Estimates, from a fitted model

compound | ML-estimated Debye temperature [K]
Pt3Ir is 270
Mg₀.₉₆Cd₀.₀₄Pd₁.₂₅Sb is 270
CsMn7 is 270
TmGe₂Au₂ is 200
Cr₂Rh₃ is 430
BaNaInSe₃ is 190
tetragonal CaCrFeAs₂ (I4/mmm) is 260
ZnFeMo₄O₁₀ is 460